ML estimates for known or invented materials (not calculations).

ML-r2SCAN with HSE06's shift predicts that amorphous zirconium titanium hafnium oxynitride (Ti/(Zr+Ti+Hf) = 0.2, Hf/(Zr+Ti+Hf) = 0.09, N/(N+O) = 0.11) (remark: a learned potential made the glass; this method failed a lab check) has a predicted Tauc band gap of 3.7 eV.